double-layer Nb₂SiSe₄ was studied in ML-r2SCAN+rVV10 (remark: this method failed a lab check), where its work of separation equals 0.331 J m-2.

the AlBeRbTe₃(310) surface in C222₁, orthorhombic was studied in ML-DFT (r2SCAN), where its ionization potential (IP) equals 4.99 eV.

a ScAlN₂ (010) [wurtzite (10-10)]/Sb₂Te₃ (0001) junction was studied in ML-r2SCAN+rVV10 with HSE06 band edges, where its VBO (ScAlN₂ − Sb₂Te₃) equals -0.82 eV.

Within ML-DFT (r2SCAN), the ZnCdPF(100) surface in P4/nmm, tetragonal (from the bulk band edges) is found to have an ionization potential (IP) of 4.90 eV.

Within ML-r2SCAN+U, Sr3HfO5 in Ima2 is found to have a predicted energy band gap of 3.58 eV.

Within ML-r2SCAN+rVV10, the single-layer PtSe₂/NbS₂ interface is found to have an energy per unit area to separate the interface into unrelaxed slabs of 0.32 J m-2.

As₃Se₄ in R3̄m, rhombohedral was studied in ML-vdW-DF-cx, where its formation enthalpy equals -0.01 eV/atom.

Within ML-r2SCAN with hybrid band edges, a-TiO₁.₇₁N₀.₁₉ in contact with Si (remark: a learned potential made the glass; this method failed a lab check) is found to have an electron barrier height of -0.06 eV.

AsTeSe in P1 was studied in ML-r2SCAN+D4, where its shear modulus G equals 8.1 GPa.

Within ML-DFT (r2SCAN), the MnLaGe₂(101) surface in P2₁/m, monoclinic is found to have an electron work function of 3.18 eV.

the In₀.₂₅Al₀.₅₆₂₅Ga₀.₁₈₇₅P/Al₀.₁₈₇₅Ga₀.₈₁₂₅As₀.₈₁₂₅Sb₀.₁₈₇₅ heterojunction on a (001) AlP substrate was studied in ML-HSE06 + SOC (remark: this method failed a lab check), where its CBO (Al₀.₁₈₇₅Ga₀.₈₁₂₅As₀.₈₁₂₅Sb₀.₁₈₇₅ − In₀.₂₅Al₀.₅₆₂₅Ga₀.₁₈₇₅P) equals 0.22 eV.

Sb on O's site in BaMnP2O7 in P21/c was studied in ML-r2SCAN with HSE06 band edges (remark: further charges may be stable), where its acceptor ionization energy (0/-1) equals 2.80 eV.

Within ML-r2SCAN+rVV10 with HSE06 band edges, a cubic PbTiO₃ (110)/cubic CuI (110) junction is found to have a VBO (PbTiO₃ − CuI) of -1.70 eV.

Within ML-r2SCAN+rVV10, CaCu2Sb in Pnma is found to have a formation enthalpy of -0.43 eV/atom.

Ni₃K₂O₄ in I4₁/amd, tetragonal was studied in ML-DFT (r2SCAN), where its average electron effective mass equals 4.7 m0.

Within ML-r2SCAN+D3, glassy Se₀.₆₈Sb₀.₂₆Ga₀.₀₆ (remark: a learned potential made the glass) is found to have an E_form of -0.17 eV/atom.

Ti₂TaC₂ in R3̄m, rhombohedral was studied in ML-r2SCAN, quasi-harmonic to first order, where its α_V/3 at 300 K (r2SCAN) equals 5.1 ×10⁻⁶ K⁻¹.

Within ML-DFT (r2SCAN), Mn₄LaSe₈ in R3̄m, rhombohedral is found to have a predicted energy band gap of 0.00 eV.

the NbGd₂KO₆(101̄1) surface in P3, trigonal (from the bulk band edges) was studied in ML-r2SCAN+U, where its ionization potential (IP) equals 5.49 eV.

Within ML-r2SCAN+rVV10, Re(0001) on NaF(001) (rock salt structure) (remark: this method failed a lab check) is found to have a work of separation of 0.40 J m-2.

TiZr₂Si in Amm2, orthorhombic was studied in ML-DFT (r2SCAN), where its intrinsic resistivity at 300 K equals 73 micro-ohm cm.

glassy Ba₀.₄₈Si₀.₃₆La₀.₁₆O₁.₄₄ was studied in ML-r2SCAN+rVV10 (remark: a learned potential made the glass), where its modulus of elasticity in tension equals 53 GPa.

Within ML-DFT (r2SCAN), AuRb₄Cl₃ in Cmmm, orthorhombic is found to have an incompressibility of 15.5 GPa.

KPb2AcSe4 in I4/mmm was studied in ML-r2SCAN+rVV10, where its average electron effective mass equals 0.194 m0.